- Ti6Zn5 (P63/mmc): ML-DFT (r2SCAN) maximum plasma frequency 2.6 eV
- Pb2PdO2BrF (Cm): ML-r²SCAN+rVV10 electron effective mass mn* (density of states) 1.0 m₀
- LaBO3 (lanthanum borate) (P21/m): ML-hybrid DFT (HSE06) predicted direct gap Eg^dir 6.3 eV
- Ba9InGePd3 (P4/mmm): ML-DFT (r2SCAN) T_vis of a 10 nm film 45 %
- Pt2Te3(0001)/RbI(110) contact, lattice match 4: ML-r²SCAN+rVV10 with HSE06 band edges (remark: this method failed a lab check) ΦBp 1.7 eV
- Sr2Ni4CuSb3 (P-4m2): ML-DFT (r2SCAN) CIE 1976 lightness 74
- Pt2CaPd (Pmmn): ML-DFT (r2SCAN) elastic stiffness constant C66 48 GPa
- Zn5In2S7 (Cc), neutral Va(Zn), at the Zn-rich extreme: ML-DFT (r2SCAN) net magnetic moment change Δμ 0.0 μB